crystal & symmetry & theory & remark & result \\
\hline
MgS/GaP$_{1-x}$Sb$_{x}$ (x = 0.3125) heterojunction grown on Al$_{0.75}$Ga$_{0.25}$P(001) & - & ML-HSE06 + SOC & this method failed a lab check & VBO (first layer − the second layer) -2.49 eV \\
Mn$_{6}$Zn$_{7}$ & R$\bar{3}$m & ML-DFT (r2SCAN) & without LO-TO splitting & highest optical phonon frequency at Γ 274 cm^-1 \\
amorphous Ge15Se53Te32 & - & ML-r2SCAN+D3 & a learned potential made the glass & predicted E$_{g}$ (without band tails) 1.30 eV \\
cubic Mg$_{2}$Sn (111)/orthorhombic FeP$_{2}$ (101) heterojunction & - & ML-r2SCAN+rVV10 with HSE06 band edges & - & VBO (film − the substrate) 0.66 eV \\